Surrogate-model predictions

We ran ML-estimated r2SCAN+rVV10 on P63mc KSnAs(10-10) on Pbca PdSe2(001) and found that its work of separation is 0.65 J/m².
When KF (100) [Fm-3m] on SrSiO3 (11-1) [C2/c] is calculated with ML-estimated r2SCAN+rVV10, the work of separation is 0.46 J/m².
When PrMg (110) [Pm-3m] on LaMg3 (110) [Fm-3m] is calculated with ML-estimated r2SCAN+rVV10, the work of separation is 1.75 J/m².
When ZrW2 (111) [Fd-3m] on Al2O3 (01-12) [R-3c] is calculated with ML-estimated r2SCAN+rVV10 (remark: this method failed a lab check: work of separation), the work of separation is 2.18 J/m².
When Hf3Si2 (100) [P4/mbm] on MgPd (100) [Pm-3m] is calculated with ML-estimated r2SCAN+rVV10, the work of separation is 4.15 J/m².
We ran ML-estimated r2SCAN+rVV10 on Hf(0001) on La2SiO5(100) (X1 oxyorthosilicate structure) (remark: this method failed a lab check: a work of adhesion's change between two substrates) and found that its work of separation is 1.56 J/m².
We ran ML-estimated r2SCAN+rVV10 on Ti3InN (100) [Pm-3m] on LaOF (100) [P4/nmm] (remark: this method failed a lab check: work of separation) and found that its work of separation is 1.27 J/m².
We ran ML-estimated r2SCAN+rVV10 on C (0001) [P6_3/mmc] on In (001) [I4/mmm] and found that its work of separation is 0.28 J/m².
When Pm-3m PrCd(100) on I4/mcm Ta2Si(101) is calculated with ML-estimated r2SCAN+rVV10, the work of separation is 2.81 J/m².
When YGa2 (11-20) [P6/mmm] on RuAl (100) [Pm-3m] is calculated with ML-estimated r2SCAN+rVV10, the work of separation is 4.68 J/m².
When Re (10-10) [P6_3/mmc] on CrB4 (100) [Pnnm] is calculated with ML-estimated r2SCAN+rVV10, the work of separation is 5.61 J/m².
We ran ML-estimated r2SCAN+rVV10 on Ir2Si (100) [Pnma] on Li2S (110) [Fm-3m] (remark: this method failed a lab check: work of separation) and found that its work of separation is 1.43 J/m².
When PtAl (100) [P2_13] on HfSiS (001) [P4/nmm] is calculated with ML-estimated r2SCAN+rVV10, the work of separation is 1.16 J/m².
We ran ML-estimated r2SCAN+rVV10 on Pm-3n V3Si(111) on Im-3m Li(110) and found that its work of separation is 2.01 J/m².
When R-3m LiPb(01-12) on R-3 Mo3Te4(10-11) is calculated with ML-estimated r2SCAN+rVV10, the work of separation is 0.89 J/m².
We ran ML-estimated r2SCAN+rVV10 on the NiSi2 (110) (fluorite structure)–Sn (100) interface (remark: this method has passed no lab check, and failed one on pairs that react) and found that its work of separation is 1.29 J/m².